Estimates from a network trained on simulations for possibly hypothetical materials.

With ML-DFT (r2SCAN), we obtain for the (01-1) surface plane of Ca2Cr3O8 [P-1] a surface energy of 0.86 J/m². With ML-r2SCAN+rVV10, we obtain for (SnO2)0.571(ZrO2)0.33(La2O3)0.071(Ga2O3)0.027 glass (remark: a learned potential made the glass) a formation energy of -2.60 eV/atom. Calculations on Mg on Al's site in Al4SbAs3 [P-43m] with ML-hybrid DFT (HSE06) (remark: further charges may be stable) yield a transition level above valence band (+1/0) of 0.03 eV. Calculations on a neutral vacant N site (Va_N) in Zr2TiN2 [Immm] (N-rich regime) with ML-DFT (r2SCAN) yield a formation energy of 4.22 eV. Calculations on a film of Mg3Ru on a-HfO2 with ML-DFT (r2SCAN) (remark: a learned potential made the glass) yield a unrelaxed work of separation of 1.89 J/m². Calculations on CaGaOAs [Pca21] with ML-hybrid DFT (HSE06) yield an estimated band gap of 2.15 eV. With ML-r2SCAN+rVV10, we obtain for the (112) surface plane of ordered Sn0.25Ge0.75 [P-4m2] a surface energy of 1.04 J/m². With ML-DFT (r2SCAN), we obtain for tungsten in aluminum at 750 K a free energy of segregation to grain boundaries of -0.35 eV. Calculations on glassy Zn74La16Nb10 (at.%) with ML-DFT (r2SCAN) (remark: a learned potential made the glass) yield a density of 7.10 g/cm³. Calculations on lanthanum (001) in contact with tin dioxide (101) (rutile structure) with ML-r2SCAN+rVV10 with HSE06 band edges yield an electron barrier of -0.44 eV. Calculations on Mg6Zn18Cu15AgPt8 [C2/m] with ML-r2SCAN, quasi-harmonic to first order yield a mean linear thermal expansion at 300 K by r2SCAN of 15.5 10⁻⁶/K. With ML-DFT (r2SCAN), we obtain for disodium ditelluride (Na2Te2) [P63/mmc] a mean lattice thermal conductivity with one isotope of each element at 300 K by the Boltzmann equation in r2SCAN of 0.77 W/(m K). Calculations on Zr on Hf's site in HfSnO4 [Cmmm] with ML-hybrid DFT (HSE06) (remark: further charges may be stable) yield a transition level above valence band (0/-1) of 4.49 eV. Calculations on a Nb-on-Si substitution (Nb_Si) in Ba3Ge2Si2Se [I4cm] with ML-hybrid DFT (HSE06) (remark: further charges may be stable) yield a transition level above valence band (0/-1) of 1.19 eV. Calculations on Si65H22C9N4 glass (2.295 g/cm3) with ML-DFT (r2SCAN) (remark: a learned potential made the glass) yield a static dielectric constant of 14.8. Calculations on Si0.56B0.23In0.21O0.927N0.568 glass with ML-r2SCAN+rVV10 (remark: a learned potential made the glass) yield a density of 3.44 g/cm³.